Estimated by a model fitted to DFT

3C-SiC (F-43m), one B atom in place of a host Si atom and the S_Si substitutional defect side by side; ML-predicted HSE06; complex binding energy, B_Si(-1) + S_Si(+1) → B_Si–S_Si(0) 0.74 eV
GaAs, As-site O with an adjacent As vacancy carrying total charge +2, zinc-blende; surrogate r2SCAN; diffusion barrier 2.39 eV
HfZrO4 (Pc), Zr monovacancy and one Al atom in place of a host Zr atom side by side, an ordered alloy; ML-predicted HSE06 (remark: shallow levels aren't counted); position of the -1/-3 level above the VBM 1.84 eV
cubic C (Fd3̄m), migration of the vanadium interstitial, diamond-cubic, q = +2; estimated DFT-r2SCAN; migration barrier 2.34 eV